Output of a DFT surrogate (not first-principles results)

| Compound | Symmetry | System | Functional | Remark | Result |
|---|---|---|---|---|---|
| As<sub>7</sub>B<sub>7</sub>Tb<sub>6</sub>W<sub>2</sub> | Cmcm | - | ML-r2SCAN meta-GGA | - | ħω_p 1.9 eV |
| F-doped Ti at 600 K | - | - | ML-r2SCAN meta-GGA | - | GB segregation free energy -0.2 eV |
| BBaFO<sub>3</sub>Zn | P-6 | fluorine-site sulfur | ML-r2SCAN with HSE06 band edges | further charges may be stable | (0/-1) defect level above the top of the valence band 2.1 eV |
| FI<sub>3</sub>Tl<sub>4</sub>(001) | Immm | from the bulk band edges | ML-r2SCAN meta-GGA | - | VBM depth below vacuum 5.4 eV |
| C<sub>2</sub>TiV(01-12) | R-3m | - | ML-r2SCAN meta-GGA | - | surface energy per unit area 2.0 J m-2 |
| GaIn<sub>5</sub>Y | P4/mmm | neutral missing yttrium atom, Y-rich growth conditions | ML-r2SCAN meta-GGA | - | defect formation energy 1.9 eV |
| Ir<sub>3</sub>MgSi<sub>7</sub> | R-3c | iridium–silicon anti-site defect pair, charge: 0 | ML-r2SCAN meta-GGA | - | energy required to interchange two atoms on nearby lattice sites 2.3 eV |
| amorphous Si51Al27Ta14Sc8 oxynitride with 6% N | - | - | ML-r2SCAN meta-GGA | a learned potential made the glass | predicted bandgap with tail states 3.5 eV |
| CHf<sub>4</sub>O<sub>16</sub>Ti<sub>3</sub> | R3 | - | ML-r2SCAN meta-GGA | - | hole effective mass m<sub>h</sub>* 4 m_e |
| Co<sub>2</sub>Cs<sub>2</sub>Mo<sub>3</sub>O<sub>12</sub> | P2<sub>1</sub>2<sub>1</sub>2<sub>1</sub> | - | ML-HSE06 hybrid DFT | - | predicted bandgap 4.0 eV |
| ZnSe3O9 | Cc | - | an ML model of an optimally tuned hybrid with spin-orbit coupling | - | predicted bandgap 6.2 eV |
| Os(0001)/Ti-terminated aluminium diboride-structured TiB<sub>2</sub>(0001) | - | - | ML-r2SCAN+rVV10 | this method failed a lab check | work of separation (WoS) 6.3 J m-2 |
| K2CdGeTe4 | I-42m | temperature: 300 | ML-r2SCAN+rVV10 | - | isotopically pure average lattice thermal conductivity at room temperature (r2SCAN, BTE) 1.0 W m-1 K-1 |
| LiI(100) [Fm-3m] on top of BN(110) [F-43m] | - | - | ML-r2SCAN+rVV10 with HSE06 band edges | - | valence band offset (LiI relative to BN) 1.9 eV |
| SiS<sub>2</sub>(010) [Ibam]/ZnSb<sub>2</sub>O<sub>6</sub>(100) [P4<sub>2</sub>/mnm] stack | - | - | ML-r2SCAN+rVV10 | this method failed a lab check | work of interfacial separation 0.2 J m-2 |
| SrMg6Ga4 | P-6m2 | - | ML-r2SCAN meta-GGA | - | bulk modulus 48 GPa |
| monolayer PtS<sub>2</sub> on a VN(100) electrode | - | - | ML-r2SCAN+rVV10 | - | ideal work of separation (unrelaxed) 0.9 J m-2 |
| amorphous Pt48Si23Ni20O9 at 2.638 g/cm³ | - | - | ML-r2SCAN+rVV10 | a learned potential made the glass | energy of formation from the elements -0.5 eV atom⁻¹ |
| melt-quenched amorphous Al–Bi–Si–O–N (30.3 at.% Al, 6.9 at.% Bi, 6.1 at.% Si, 34.6 at.% O and 22.1 at.% N) | - | - | ML-r2SCAN+rVV10 | a learned potential made the glass | energy of formation from the elements -2.2 eV atom⁻¹ |
| CeGa<sub>2</sub>Zr<sub>2</sub> | I4/mmm | - | ML-r2SCAN meta-GGA | - | ħω_p 3.0 eV |
| CdMg<sub>2</sub>S<sub>3</sub> | Cc | - | ML-r2SCAN+rVV10 | - | shear modulus μ 19 GPa |
| FeO<sub>8</sub>Si<sub>2</sub>Sr<sub>3</sub> | Pmc2<sub>1</sub> | missing oxygen atom | ML-DD-RSH-CAM | further charges may be stable | (+1/0) defect level above the top of the valence band 3.1 eV |
| amorphous Nb<sub>0.7</sub>Ti<sub>0.3</sub>O<sub>2.35</sub> on top of monolayer WSe<sub>2</sub> | - | - | ML-r2SCAN with hybrid band edges | a learned potential made the glass; this method failed a lab check | conduction band offset (Nb<sub>0.7</sub>Ti<sub>0.3</sub>O<sub>2.35</sub> relative to WSe<sub>2</sub>) -0.5 eV |
| bilayer Nb<sub>3</sub>SI<sub>7</sub> | - | - | ML-r2SCAN+rVV10 | this method failed a lab check | interlayer separation energy 0.26 J m-2 |